o-hafnium(IV) oxide (Pca2_1), substitutional magnesium on the hafnium site, in the growth that favours it most
functional: ML-r2SCAN with HSE06 band edges
remark: further charges may be stable
formation energy (EF = Eg/2): -0.25 eV

PrRhO3 (Pnma), substitutional neodymium on the praseodymium site, in the growth that favours it most
functional: ML-r2SCAN with HSE06 band edges
remark: further charges may be stable
formation energy (EF = Eg/2): 0.02 eV

Ca15P4Se12S13 (R-3), selenium self-interstitial, in the growth that favours it most
functional: ML-r2SCAN+rVV10 with HSE06 band edges
remark: further charges may be stable
formation energy (EF = Eg/2): 1.10 eV

Sr2BiV3O11 (P-1), N on O's site, in the growth that favours it most
functional: ML-r2SCAN with HSE06 band edges
remark: further charges may be stable
formation energy (EF = Eg/2): 3.04 eV

Cu2CdVSeS3 (Cm), substitutional thallium on the cadmium site, in the growth that favours it most
functional: ML-r2SCAN with HSE06 band edges
remark: further charges may be stable
formation energy (EF = Eg/2): 0.57 eV

MgTe2O5 (P21/c), Mg on Te's site, in the growth that favours it most
functional: ML-r2SCAN with HSE06 band edges
remark: further charges may be stable
formation energy (EF = Eg/2): 2.25 eV

BaSn2O3 (C2/c), La on Ba's site, in the growth that favours it most
functional: ML-r2SCAN with HSE06 band edges
remark: further charges may be stable
formation energy (EF = Eg/2): 0.37 eV

TlMg11Se4S8 (P1), sulfur self-interstitial, in the growth that favours it most
functional: ML-r2SCAN+rVV10 with HSE06 band edges
remark: further charges may be stable
formation energy (EF = Eg/2): 1.70 eV

Y3O3N (R-3m), hydrogen interstitial defect, in the growth that favours it most
functional: ML-r2SCAN with HSE06 band edges
remark: further charges may be stable
formation energy (EF = Eg/2): 0.58 eV

Ag3SbS4 (Pmn2_1), cobalt interstitial defect, in the growth that favours it most
functional: ML-r2SCAN with HSE06 band edges
remark: further charges may be stable
formation energy (EF = Eg/2): 1.38 eV

Ba2ZnSb2 (Ibam), substitutional promethium on the barium site, in the growth that favours it most
functional: ML-r2SCAN+rVV10 with HSE06 band edges
remark: further charges may be stable
formation energy (EF = Eg/2): 0.68 eV

ZnAl4O7 (C2/c), zinc self-interstitial, in the growth that favours it most
functional: ML-r2SCAN with HSE06 band edges
remark: further charges may be stable
formation energy (EF = Eg/2): 0.76 eV

YTa3N6 (P2_1/m), hydrogen interstitial defect
functional: an ML model of the study of a defect (r2SCAN, against HSE06's band edges)
remark: further charges may be stable
formation energy of the defect with the Fermi level at mid-gap, under growth conditions that favour it: 0.21 eV

Mg15SnTe16 (I-43m), gallium interstitial defect
functional: an ML model of the study of a defect (r2SCAN, against HSE06's band edges, with one trapped carrier's self-interaction removed)
remark: further charges may be stable
formation energy of the defect with the Fermi level at mid-gap, under growth conditions that favour it: 1.75 eV

LaY7O12 (C2/c), interstitial H, in the growth that favours it most
functional: ML-r2SCAN with HSE06 band edges
remark: further charges may be stable
formation energy (EF = Eg/2): 0.87 eV

Sr3PdAs2 (Pnma), interstitial Au
functional: an ML model of the study of a defect (r2SCAN+rVV10, against HSE06's band edges)
remark: further charges may be stable
formation energy of the defect with the Fermi level at mid-gap, under growth conditions that favour it: 1.56 eV